Estimated by a model fitted to DFT

Q: What does ML-estimated HSE06 give for V_Si-mediated Sc_Si diffusion in 3C-SiC (singly positive)?
A: The migration barrier is 6.31 eV.